At the ML-DFT-r2SCAN level, Ba5O9Ti2 (#150) shows a mass density of 5.47 g/cm^3.
According to ML-r2SCAN+rVV10, Hf (0001) on a Co2Si-type Ni2Si (100) substrate (remark: this method failed a lab check) has a work of adhesion (limited to the metal's work of cohesion) of 4.35 J/m^2.
At the ML-DFT-r2SCAN level, IrMn3 (#20) shows an interband ε_2 averaged over 800–2500 nm of 34.6.
According to ML-DFT-r2SCAN, Ni2WAu (P4/mmm) has a DOS at the Fermi level (SOC included) of 0.562 per eV per atom.
At the ML-r2SCAN shifted to the HSE06 gap level, K2LiNpO4 (#10) shows a reciprocal dispersive power of 29.9.
At the ML-r2SCAN+rVV10 level, MgSe4Yb2 spinel shows an energy of formation including the spin-orbit interaction of -1.74 eV atom⁻¹.
At the ML-DFT-r2SCAN level, Hf4NiSi3 (#6) shows a modulus of hydrostatic compression of 160 GPa.
At the ML-DFT-r2SCAN level, Cu3Ag (Imma) shows a L* (CIELAB colour) of 85.6.
At the ML-r2SCAN shifted to the HSE06 gap level, Ba6Fe3Te11S12O22 (Pbcn) shows a theoretical maximum power conversion efficiency of a 0.5 μm thick solar cell from direct absorption of 14.3 %.
According to ML-DFT-r2SCAN, Si2RuCu (P321) has an interband ε_2 averaged over 800–2500 nm of 19.7.
At the ML-DFT-r2SCAN level, Li4NiTi4 (#62) shows a mass density of 3.16 g/cm^3.
According to ML-DFT-r2SCAN, Hf5P3 (P63/mcm) has an ε″ (interband, 1.5 eV) of 28.7.
At the ML-DFT-r2SCAN level, GaScZnZr (#216) shows a 650 nm reflectance of 55.7 %.
According to ML-r2SCAN+rVV10, C8H14PtO12 (#4) has a density of states effective mass of holes of 11.2 m_e.
According to ML-r2SCAN shifted to the HSE06 gap, Gd2LuO16Sb4Y (#119) has a RI (long-wavelength limit) of 1.93.
According to ML-DFT-r2SCAN, AgPtY2 (#38) has an energy of the lowest plasmon mode of 11.9 eV.
At the ML-r2SCAN+U level, Ag2Ni4Mn3Fe(PO4)6 (C2) shows a net magnetic moment μ of 0.002 Bohr magnetons per atom.
According to ML-r2SCAN with HSE06 band edges, V_{Nb} in FeNbSb (#216) (at the chemical potential limit most favorable to the defect) (remark: further charges may be stable) has a formation energy (charge 0, Fermi level at VBM) of 2.26 eV.
At the ML-r2SCAN+rVV10 level, BiCaO2Br (I4mm) shows a mass density of 6.22 g/cm^3.
At the ML-DFT-r2SCAN level, Al4CuNi5 (#123) shows an elastic stiffness constant C11 of 216 GPa.
At the ML-r2SCAN+rVV10 level, trigonal MgCl2 (0001) on an orthorhombic PdS2 (001) substrate shows a minimum distance across the interface d_min of 3.41 angstrom.
According to ML-DFT-r2SCAN, Al2GeRu9 (#37) has an elastic stiffness constant C66 of 125.1 GPa.
At the ML-DFT-r2SCAN level, TaMn2Ge (P21/c) shows a magnetization of 0.008 T.
According to ML-r2SCAN+rVV10 and r2SCAN, Ba2Hg3SrTe6 (#15) has an IR intensity summed over all modes of 1642 km/mol.